Estimates, from a fitted model

# ML-estimated band gap [eV]
Na4SrP2 1.6
Tl0.8Rb0.2Se 1.2
SnAl₂SiS₆ 2.6
P₂.₁V₀.₉N₅ 2.1
CsK₂As 0.9
KGaTe₂ 1.6
molybdenum tetrachloride 1.5
EuIr4Sn0.1In1.9Ge4 0.23